Approximate values from a learned model for known or invented materials (not first-principles results)

bilayer (IO)2SO4; ML-r²SCAN+rVV10 (remark: this method failed a lab check); work of separation: 0.27 J/m²
1L-ZrS3 on a RhTe2 electrode; ML-r²SCAN+rVV10; unrelaxed work of separation: 0.3 J/m²
PbYAlS4 [P-1]; ML-HSE06 hybrid DFT; predicted band gap: 3.0 eV
LiYCu2As2 [P-3m1, no. 164], (0001) surface plane; ML-r2SCAN meta-GGA; adsorption energy of O by r2SCAN: 0.4 eV
TlSe3I [Pmna, no. 53]; ML-r²SCAN+rVV10; hole mass: 1.0 m_e
film of crystalline PtW on amorphous Al2O3; ML-r2SCAN meta-GGA (remark: a learned potential made the glass; this method failed a lab check); effective work function: 4.9 eV
amorphous SiO2/HfO2 with an oxide layer of 50% Ag and 50% Zr; ML-r2SCAN meta-GGA (remark: a learned potential made the glass; this method failed a lab check; the HfO2 is largely crystalline); threshold shift: -0.68 V
Na2Se2O7 [P-1], Na vacancy; ML-HSE06 hybrid DFT (remark: further charges may be stable); transition level above valence band (+1/0): 0.6 eV
Te2SO7 [Pmn21]; ML-r2SCAN meta-GGA; electronic permittivity by r2SCAN: 3.8
Ra3Cr2PtO9 [P2_1/c, no. 14]; ML-r²SCAN+U; hole mass: 11 m_e
K4Re2OCl10 [I4/mmm, no. 139]; ML-r2SCAN meta-GGA; electronic permittivity: 3.2
BaYAgSe3 [Cmcm, no. 63]; ML-r2SCAN meta-GGA; mean electron effective mass: 0.7 electron masses